Machine-learning estimates, not calculations

rhombohedral NiS(11-20)/cubic Au(100) / ML-r2SCAN+rVV10 / work of separation (WoS): 1.47 J/m2
rhombohedral RbNdSe2(10-14)/orthorhombic KO(110) / ML-r2SCAN+rVV10 / work of separation (WoS): 0.61 J/m2
I41md NbP(001) on P42/mnm MoO2(001) / ML-r2SCAN+rVV10 / work of separation (WoS): 3.74 J/m2
P63/mmc Cd(10-10) on Fm-3m Rh(100) / ML-r2SCAN+rVV10 / work of separation (WoS): 3.48 J/m2